compound & symmetry & method & total (electronic + ionic) dielectric constant \\
\hline
ZnCu$_{2}$Sr$_{2}$O$_{2}$Se$_{2}$ & I4/mmm & ML-DFT (r2SCAN) & 19.1 \\
cobalt tungsten fluoride (CoWF$_{6}$) & R$\bar{3}$ & ML-r²SCAN and HSE06 & 5.52 \\